ML-r²SCAN with HSE06 band edges predicts that Hf on Mo's site in MoN2 (Fd-3m) (remark: further charges may be stable) has a transition level above valence band (0/-1) of 0.50 eV.
ML-HSE06 hybrid DFT gives a Sb atom occupying a Te lattice site in BaPdTe (I41md) (remark: further charges may be stable) a transition level above valence band (0/-1) of 0.25 eV.
ML-r²SCAN with HSE06 band edges predicts that a N atom occupying an O lattice site in Sr2LaSbO6 (Fm-3m) (remark: further charges may be stable) has a transition level above valence band (0/-1) of 2.09 eV.
ML-DD-RSH-CAM gives an I atom occupying a Se lattice site in yttrium fluoroselenide (YSeF) (P21/m) (remark: further charges may be stable) a transition level above valence band (0/-1) of 3.84 eV.
ML-HSE06 hybrid DFT gives a Te atom occupying an O lattice site in silver metagermanate (Ag2GeO3) (P212121) (remark: further charges may be stable) a transition level above valence band (0/-1) of 1.63 eV.
ML-r²SCAN+rVV10 with HSE06 band edges predicts that a F atom occupying a Se lattice site in ordered MgTe0.5Se0.5 (Cm) (remark: further charges may be stable) has a transition level above valence band (0/-1) of 2.39 eV.
ML-HSE06 hybrid DFT gives Ti on the Zr site in AcZrTiAtO5 (P-4) (remark: further charges may be stable) a transition level above valence band (0/-1) of 2.10 eV.
ML-r²SCAN with HSE06 band edges predicts that a Zr atom occupying a Lu lattice site in LuY15O24 (C2) (remark: further charges may be stable) has a transition level above valence band (0/-1) of 5.33 eV.
ML-DD-RSH-CAM predicts that an O monovacancy in aluminum tantalate (AlTaO4) (C2/m) (remark: further charges may be stable) has a transition level above valence band (0/-1) of 6.33 eV.
ML-HSE06 hybrid DFT predicts that As on S's site in YInS2 (R-3m) (remark: further charges may be stable) has a transition level above valence band (0/-1) of 0.03 eV.
ML-r²SCAN+rVV10 with HSE06 band edges predicts that a F atom occupying a S lattice site in AgBiS (Pnma) (remark: further charges may be stable) has a transition level above valence band (0/-1) of 0.31 eV.
ML-r²SCAN with HSE06 band edges gives P vacancy in Be2GeSnP4 (I-4) (remark: further charges may be stable) a transition level above valence band (0/-1) of 1.06 eV.
ML-DD-RSH-CAM predicts that a Fe atom occupying a Ca lattice site in calcium magnesium carbonate (CaMg(CO3)2) (R-3) (remark: further charges may be stable) has a transition level above valence band (0/-1) of 7.58 eV.
ML-HSE06 hybrid DFT predicts that a Ni atom occupying a Zn lattice site in LaZnPO (P4/nmm) (remark: further charges may be stable) has a transition level above valence band (0/-1) of 0.69 eV.
ML-HSE06 hybrid DFT predicts that an O atom occupying a N lattice site in ordered Sc0.5Al0.5N (Pmc21) (remark: further charges may be stable) has a transition level above valence band (0/-1) of 3.86 eV.
ML-r²SCAN with HSE06 band edges gives Rb on the Zr site in RbBaZrTaO6 (Cmcm) (remark: further charges may be stable) a transition level above valence band (0/-1) of 0.96 eV.
ML-HSE06 hybrid DFT predicts that a Cl atom occupying a S lattice site in Pt2SnS6 (C2/m) (remark: further charges may be stable) has a transition level above valence band (0/-1) of 1.97 eV.
ML-r²SCAN with HSE06 band edges gives Mg on In's site in CaIn2O4 (Fd-3m) (remark: further charges may be stable) a transition level above valence band (0/-1) of 1.13 eV.
ML-HSE06 hybrid DFT predicts that As on Si's site in SiS2 (I-42d) (remark: further charges may be stable) has a transition level above valence band (0/-1) of 2.24 eV.
ML-DD-RSH-CAM gives a Cl atom occupying an O lattice site in magnesium telluromolybdate (MgMoTeO6) (P21212) (remark: further charges may be stable) a transition level above valence band (0/-1) of 4.22 eV.
ML-DD-RSH-CAM predicts that O on W's site in WOS (P-3m1) (remark: further charges may be stable) has a transition level above valence band (0/-1) of 1.02 eV.
ML-DD-RSH-CAM gives a Dy atom occupying a Ca lattice site in Ca3AlN3 (P21/c) (remark: further charges may be stable; 4f levels left out) a transition level above valence band (0/-1) of 3.90 eV.
ML-DD-RSH-CAM gives a Zr atom occupying a Sc lattice site in ScAl3C3 (P63/mmc) (remark: further charges may be stable) a transition level above valence band (0/-1) of 0.99 eV.
ML-DD-RSH-CAM gives a Se monovacancy in ordered LiGa0.5In0.5Se2 (P21) (remark: further charges may be stable) a transition level above valence band (0/-1) of 3.21 eV.
ML-HSE06 hybrid DFT gives F on Se's site in Cu2CdGeSe2S2 (C2) (remark: further charges may be stable) a transition level above valence band (0/-1) of 1.07 eV.
ML-DD-RSH-CAM gives Li on Zn's site in YZnAsO (P4/nmm) (remark: further charges may be stable) a transition level above valence band (0/-1) of 0.00 eV.
ML-HSE06 hybrid DFT predicts that N on O's site in HfGeO4 (Cmmm) (remark: further charges may be stable) has a transition level above valence band (0/-1) of 1.95 eV.
ML-HSE06 hybrid DFT predicts that Mg on Ga's site in Ga4SiO8 (C2/m) (remark: further charges may be stable) has a transition level above valence band (0/-1) of 0.73 eV.
ML-HSE06 hybrid DFT gives a Ga atom occupying a Sm lattice site in SmB3S6 (Ibam) (remark: further charges may be stable; 4f levels left out) a transition level above valence band (0/-1) of 1.75 eV.
ML-DD-RSH-CAM predicts that O vacancy in Ag2Al2O3Se (C2) (remark: further charges may be stable) has a transition level above valence band (0/-1) of 2.90 eV.
ML-DD-RSH-CAM gives O vacancy in CuPtO2 (I4122) (remark: further charges may be stable) a transition level above valence band (0/-1) of 1.78 eV.
ML-HSE06 hybrid DFT gives a Cd monovacancy in AgCdSeBr (Pmma) (remark: further charges may be stable) a transition level above valence band (0/-1) of 0.55 eV.